Surrogate-model predictions

| Compound | Functional | Remark | Work of separation [J/m²] |
|---|---|---|---|
| hexagonal Co(0001)/Sr4As2O(001) stack | ML-estimated r2SCAN+rVV10 | this method failed a lab check: work of separation | 1.15 |
| Ru(10-10)/Sc3InN(111) stack | ML-estimated r2SCAN+rVV10 | - | 4.78 |
| I4/mmm Ba2ZrO4(001) on Fm-3m SrS(100) | ML-estimated r2SCAN+rVV10 | - | 1.21 |
| ErSb(100)/LuPd(100) stack | ML-estimated r2SCAN+rVV10 | - | 2.04 |
| HoS(100)/Bi2O2Te(101) stack | ML-estimated r2SCAN+rVV10 | this method failed a lab check: work of separation | 1.29 |
| Im-3 IrAs3(110) on I4/mmm Ba2ZnN2(001) | ML-estimated r2SCAN+rVV10 | - | 1.78 |
| HfC(100)/MgSb2O6(100) stack | ML-estimated r2SCAN+rVV10 | this method failed a lab check: work of separation | 1.94 |
| YZn(110)/orthorhombic SrZrO3(001) stack | ML-estimated r2SCAN+rVV10 | this method failed a lab check: work of separation | 1.53 |
| YH2(111)/Li3P(0001) stack | ML-estimated r2SCAN+rVV10 | this method failed a lab check: work of separation | 0.86 |
| ZnCN2(110)/Nd2O3(0001) stack | ML-estimated r2SCAN+rVV10 | - | 1 |
| BaAg5(10-10)/NaBr(100) stack | ML-estimated r2SCAN+rVV10 | this method failed a lab check: work of separation | 0.4 |
| C2/m As2Te3(100) on Fm-3m CaSe(100) | ML-estimated r2SCAN+rVV10 | - | 0.27 |